Rough figures, taken from calculations and perturbed at random

compound	symmetry	case	theory	remark	result
α-quartz SiO2	-	S substituting for O in the first coordination shell of a vacancy left by a missing O atom	approximate HSE06	S_O–v_O(+2) has rearranged away from the named sites; S_O–v_O(+2) may not be converged; S_O(+2) may not be converged; the host may rearrange around S_O(+2)	binding energy (Fermi level at the valence band's top) -0.55 eV
zinc-blende GaAs	F-43m	Si at a site normally held by Ga adjacent to the Sn_Ga substitutional defect	approximate HSE06	-	energy released by the reaction Si_Ga(+1) + Sn_Ga(+1) → Si_Ga–Sn_Ga(+2) 0.01 eV